Estimates, from a fitted model

For each compound: ML-estimated Debye temperature [K]; ML-estimated hardness [GPa]; ML-estimated modulus of compression [GPa]; ML-estimated Young's modulus [GPa]; ML-estimated shear modulus [GPa]
europium bismuth oxide (Eu3Bi5O12) 268, 4.57, 77, 93, 37
Nb-Tl compound NbTl6 95.5, 0.486, 41, 27.9, 10
Hf-Nb-Ir-Ta compound HfNb0.99Ir0.01Ta (Im-3m) 187, 3.40, 140, 100, 37
gallium nickel phosphide (GaNiP) 382, 7.0, 130, 155, 59
ZrGePd 383, 5.8, 160, 207, 79
La-Y-Cu compound La0.81Y0.19Cu2 201, 2.75, 67, 52, 19
Dy-Cr-Cu compound DyCrCu3 283, 3.76, 100, 112, 42
SrOSi 392, 6.8, 70, 107, 43
calcium gallium silicide (CaGa2Si) 350, 4.33, 59, 92, 38
Te2Pt0.1Rh0.9 229, 2.99, 90, 104, 40
tin indium sulfide (SnInS) 190, 1.47, 36, 43.9, 17
In0.4Ge0.6S 244, 1.52, 39, 51, 21
Ca2Si3Pd 384, 5.8, 70, 113, 45
Co-Cu compound CoCu 386, 1.83, 150, 164, 61
gadolinium gallium oxide (Gd2GaO2) 312, 6.1, 100, 126, 51
Ru6Te6Ga 259, 4.87, 110, 126, 47